Machine-learning estimates, not calculations

formula	method	remark	work of separation [J/m²]
P4/mmm CuAu(001) on R-3m PdCoO2(01-12)	ML-r2SCAN+rVV10	-	2.3
hexagonal Nb₃Te₄(101̄0) on tetragonal Hf₅Te₄(100)	ML-r2SCAN+rVV10	-	1.5
P6/mmm TiB2(10-12) on Pm-3m SmRh(100)	ML-r2SCAN+rVV10	-	4.3
R-3c LaCuO3(01-12) on Fm-3m NaCl(100)	ML-r2SCAN+rVV10	this method failed a lab check: work of separation	1
cubic CsBr(100) on cubic SrS(100)	ML-r2SCAN+rVV10	-	0.3
P63/mmc Re(0001) on P4/mmm TiAlN2(110) [rock salt (100)]	ML-r2SCAN+rVV10	-	2.7
orthorhombic ZrPtGe(001) on hexagonal SrAg₅(101̄0)	ML-r2SCAN+rVV10	-	2.1
orthorhombic AlTaO₄(010) on rhombohedral AgScO₂(011̄2)	ML-r2SCAN+rVV10	-	1.5
Na(110)/CdF₂(111) (fluorite structure)	ML-r2SCAN+rVV10	this method failed a lab check: a work of adhesion's change between two substrates	2.2
trigonal HfTe₂(0001) on cubic LuRh₂(111)	ML-r2SCAN+rVV10	-	1.5
Re(0001) on CaSnO3(001) (orthorhombic perovskite structure)	ML-r2SCAN+rVV10	this method failed a lab check: a work of adhesion's change between two substrates	2.3
tetragonal MoSi₂(001) on orthorhombic Cu₃Al(001)	ML-r2SCAN+rVV10	-	2.9
cubic Pt(100) on rhombohedral Ni₃S₂(101̄1)	ML-r2SCAN+rVV10	-	2.9
P-31c Ti6O(10-10) on I4/mcm W5Si3(100)	ML-r2SCAN+rVV10	-	5.2
cubic YP(100) on rhombohedral SrCN₂(011̄2)	ML-r2SCAN+rVV10	this method failed a lab check: work of separation	1
monoclinic NbSe₃(001) on cubic Mo₃Si(110)	ML-r2SCAN+rVV10	-	2.8
I4/mmm NbGa3(112) on P63/mmc Mg(0001)	ML-r2SCAN+rVV10	-	2
cubic Mo(110) on monoclinic As₂S₃(010)	ML-r2SCAN+rVV10	this method failed a lab check: work of separation	2.9
tetragonal La₂O₂Te(101) on hexagonal CaAgP(101̄0)	ML-r2SCAN+rVV10	-	1.4
tetragonal Nb₅Ge₃(101) on orthorhombic Hf₃AlN(001)	ML-r2SCAN+rVV10	-	3.9
cubic Cu(111) on tetragonal MoO₂(100)	ML-r2SCAN+rVV10	-	1
orthorhombic AuSn₄(010) on orthorhombic Ca₂SnO₄(101)	ML-r2SCAN+rVV10	this method failed a lab check: work of separation	0.8
orthorhombic ScSi(111) on tetragonal Y₂BiO₂(001)	ML-r2SCAN+rVV10	-	1.8
cubic NdS(100) on cubic Nb₃Ge(100)	ML-r2SCAN+rVV10	-	1.8
tetragonal HfH₂(112) on tetragonal K₂PdCl₄(001)	ML-r2SCAN+rVV10	this method failed a lab check: work of separation	1.5
tetragonal Nb₃Si(100) on orthorhombic ScAlN₂(010) [wurtzite (10-10)]	ML-r2SCAN+rVV10	this method failed a lab check: work of separation	2.9
P6/mmm HfB2(10-11) on P63/mmc MnAs(10-10)	ML-r2SCAN+rVV10	-	2.1
hexagonal Co(0001) on trigonal Nd₂O₃(0001)	ML-r2SCAN+rVV10	this method failed a lab check: work of separation	1.4
orthorhombic Ir₂Si(001) on tetragonal Hf₃Ge(110)	ML-r2SCAN+rVV10	-	5.8
hexagonal Tm(0001) on tetragonal HgCdTe₂(112) [zincblende (110)]	ML-r2SCAN+rVV10	this method failed a lab check: work of separation	2.2
cubic Bi₂Ir₂O₇(110) on cubic La₂Zr₂O₇(110)	ML-r2SCAN+rVV10	this method failed a lab check: work of separation	1.3
hexagonal Ta₃AlC₂(0001) on orthorhombic Ca₂Al₂O₅(110)	ML-r2SCAN+rVV10	this method failed a lab check: work of separation	1.5